Surrogate-model predictions

Q: What does ML-predicted r2SCAN+rVV10 give for a tetragonal V₈N(100)/tetragonal MnAl(001) junction?
A: The interfacial work of separation is 4.73 J/m^2.

Task: estimate the ML-predicted r2SCAN+rVV10 result for a tetragonal TiAlN₂(001) [rock salt (100)]/hexagonal Mo₂GaC(101̄2) junction.
Answer: interfacial work of separation 3.09 J/m^2

Task: estimate the ML-predicted r2SCAN+rVV10 result for Fm-3m PaAs(100) on R-3m TlErS2(0001) (remark: this method failed a lab check: work of separation).
Answer: interfacial work of separation 0.47 J/m^2

Task: estimate the ML-predicted r2SCAN+rVV10 result for a hcp Er(101̄0)/tetragonal LiOH(001) junction (remark: this method failed a lab check: work of separation).
Answer: interfacial work of separation 0.89 J/m^2

Q: What does ML-predicted r2SCAN+rVV10 give for a monoclinic InGa₃N₄(010) [wurtzite (11-20)]/hexagonal ZnO(112̄0) junction?
A: The interfacial work of separation is 3.35 J/m^2.

Task: estimate the ML-predicted r2SCAN+rVV10 result for a hexagonal ZrB₂(0001)/cubic LaN(100) junction (remark: this method failed a lab check: work of separation).
Answer: interfacial work of separation 2.09 J/m^2

Q: What does ML-predicted r2SCAN+rVV10 give for a cubic YPt₃(110)/cubic ZnFe₂O₄(110) junction (remark: this method failed a lab check: work of separation)?
A: The interfacial work of separation is 2.26 J/m^2.

Q: What does ML-predicted r2SCAN+rVV10 give for a cubic TmMg(110)/cubic HfRu(100) junction?
A: The interfacial work of separation is 4.05 J/m^2.

Q: What does ML-predicted r2SCAN+rVV10 give for Fm-3m K2Se(111) on Fm-3m KH(100)?
A: The interfacial work of separation is 0.25 J/m^2.

Q: What does ML-predicted r2SCAN+rVV10 give for a tetragonal Ba₂CaWO₆(001)/orthorhombic CaNb₂O₄(100) junction?
A: The interfacial work of separation is 1.55 J/m^2.

Task: estimate the ML-predicted r2SCAN+rVV10 result for Nb(110) on TiSi2(001) (C49 structure) (remark: this method has passed no lab check, and failed one on pairs that react).
Answer: interfacial work of separation 4.22 J/m^2

Task: estimate the ML-predicted r2SCAN+rVV10 result for Pm-3m HoHg(111) on R-3m MgAl2Se4(0001) (remark: this method failed a lab check: work of separation).
Answer: interfacial work of separation 0.94 J/m^2

Q: What does ML-predicted r2SCAN+rVV10 give for P43212 ZnP2(001) on R3m InSe(0001)?
A: The interfacial work of separation is 0.28 J/m^2.

Task: estimate the ML-predicted r2SCAN+rVV10 result for Fm-3m NbC(100) on P4/nmm NdOCl(001) (remark: this method failed a lab check: work of separation).
Answer: interfacial work of separation 0.39 J/m^2

Task: estimate the ML-predicted r2SCAN+rVV10 result for a bcc V(110)/D88 Ti₅Si₃(0001) junction.
Answer: interfacial work of separation 4.48 J/m^2

Q: What does ML-predicted r2SCAN+rVV10 give for a tetragonal TiAl(110)/cubic BeSe(110) junction (remark: this method failed a lab check: work of separation)?
A: The interfacial work of separation is 0.93 J/m^2.